# A fitted model's guesses for possibly hypothetical materials

We ran ML-r2SCAN on a dilute Al solute in Ti [Pm-3n] and found that its E$_{sol}$ relative to the pure solute element is -1.08 eV.
When P3121 IrGe4(0001) on P31c Ge3N4(10-10) is calculated with ML-r2SCAN+rVV10 with HSE06 band edges (remark: this method failed a lab check), the Schottky barrier height for electrons is 2.06 eV.
When Sr(111) on MoN(10−11) (δ-MoN structure) is calculated with ML-r2SCAN+rVV10 (remark: this method failed a lab check), the ideal work of separation is 2.14 J m⁻².
We ran ML-r2SCAN on a-Ta$_{0.49}$La$_{0.38}$Sr$_{0.13}$O$_{1.023}$N$_{0.601}$ (remark: a learned potential made the glass) and found that its per-atom formation energy is -2.49 eV/atom.
We ran ML-r2SCAN on amorphous Ni50N24Ta26 (remark: a learned potential made the glass) and found that its density is 11.29 g cm⁻³.
We ran ML-r2SCAN on Gd$_{2}$MgNO$_{5}$Ta [P2$_{1}$] and found that its high-frequency dielectric constant ε$_{∞}$ (r2SCAN) is 4.83.
When AlV3O9 [C2/c] is calculated with ML-r2SCAN, the E$_{f}$ is -2.65 eV/atom.
When CaPt$_{4}$Si$_{4}$Y [P4mm] is calculated with ML-r2SCAN, the estimated band-gap energy is 0.00 eV.
When a (100) slab of Co$_{5}$PtS$_{8}$ [F$\bar{4}$3m] is calculated with ML-r2SCAN, the γ$_{surf}$ is 0.77 J m⁻².
When a film of Mg$_{3}$Nb$_{6}$O$_{11}$(0001) (P$\bar{3}$m1) on InGaN$_{2}$(100) (Pmc2$_{1}$) [wurtzite (11-20)] is calculated with ML-r2SCAN+rVV10 with HSE06 band edges, the VBO (Mg$_{3}$Nb$_{6}$O$_{11}$ relative to InGaN$_{2}$) is 1.15 eV.
When CuZn(110) on InTaO4(010) (wolframite structure) is calculated with ML-r2SCAN+rVV10 with HSE06 band edges, the Schottky barrier height for electrons is 1.84 eV.
We ran ML-r2SCAN on a dilute Ta solute in Ir [Fm-3m] and found that its E$_{sol}$ relative to the pure solute element is -2.35 eV.
When I4/mmm In(110) on P4/nmm Ba2OTe(001) is calculated with ML-r2SCAN+rVV10 with HSE06 band edges (remark: this method failed a lab check), the Schottky barrier height for electrons is 0.82 eV.
When Ga$_{3}$Hg$_{8}$Sr$_{3}$ [Immm] is calculated with ML-r2SCAN, the elastic shear modulus is 14.8 GPa.
We ran ML-r2SCAN on a (11$\bar{2}$0) slab of GaSc$_{2}$ [P6$_{3}$/mmc] and found that its work function φ is 3.73 eV.
We ran ML-r2SCAN+rVV10 on a V$_{\mathrm{Au}}^{0}$ center in AuPrSb$_{2}$ [P4/nmm] (Au-rich) and found that its E$_{f}$ is 0.51 eV.
We ran an ML model of the study of adsorption in HSE06+D4 (starting from r2SCAN+rVV10's structures) on a (110) slab of Mg$_{2}$ScSe$_{3}$ [C2/m] and found that its H adsorption energy (HSE06+D4) is -0.34 eV.
We ran ML-r2SCAN on In$_{3}$O$_{7}$V [C2/m] (temperature: 300) and found that its isotopically pure average lattice thermal conductivity at room temperature (r2SCAN, BTE) is 2.33 W/m·K.
When a (10$\bar{2}$) slab of C$_{2}$CaCoO$_{6}$ [P$\bar{1}$] is calculated with ML-r2SCAN+U, the γ$_{surf}$ is 0.53 J m⁻².
We ran ML-r2SCAN on a crystalline HfTl gate on amorphous alumina (remark: a learned potential made the glass; this method failed a lab check) and found that its effective metal work function is 3.78 eV.
We ran ML-r2SCAN+rVV10 on Ni(111) on TiSi2(010) (C54 structure) (remark: this method failed a lab check) and found that its ideal work of separation is 4.13 J m⁻².
We ran ML-HSE06 on BaHfO$_{8}$Ta$_{2}$ [C2/c] and found that its electronic dielectric constant is 3.85.
We ran ML-r2SCAN+rVV10 with HSE06 band edges on tantalum(110) deposited on rock salt-structured potassium chloride (110) and found that its Schottky barrier height for electrons is 1.69 eV.
We ran ML-r2SCAN on La$_{3}$Li$_{21}$Na$_{28}$Pt$_{8}$Sr$_{15}$ [P6$_{3}$/mmc] and found that its bulk modulus B$_{0}$ is 13.6 GPa.
When a (01$\bar{1}$) slab of Co$_{3}$Ni$_{14}$SiTi [P$\bar{1}$] is calculated with ML-r2SCAN, the work function φ is 4.88 eV.
We ran ML-HSE06 on a-Si$_{12}$Sb$_{10}$Te$_{78}$ (remark: a learned potential made the glass) and found that its estimated band gap (tail states excluded) is 1.31 eV.
We ran ML-r2SCAN+rVV10 on C$_{11}$H$_{11}$NO$_{2}$ [P2$_{1}$/c] and found that its E$_{f}$ is -0.18 eV/atom.
We ran ML-r2SCAN+rVV10 with HSE06 band edges on a diniobium carbide (100) (Pnma)/tin tungstate (100) (Pnna) Schottky contact (remark: this method failed a lab check) and found that its Schottky barrier height for electrons is 0.15 eV.
We ran ML-r2SCAN+rVV10 on a (001) slab of C$_{4}$Ga$_{4}$Th [Pbcm] and found that its ionisation energy is 3.94 eV.
When Ni$_{2}$SbSe$_{2}$ [P6$_{3}$/mmc] is calculated with ML-r2SCAN, the resistivity ρ at 300 K is 33.6 uOhm cm.
We ran ML-r2SCAN on Cs2KTlF6 [Fm-3m] and found that its electron effective mass is 0.80 m_e.
When amorphous Nb54Co35La11 oxide is calculated with ML-r2SCAN with HSE06's shift (remark: a learned potential made the glass; this method failed a lab check), the estimated Tauc gap energy E$_{T}$ is 4.11 eV.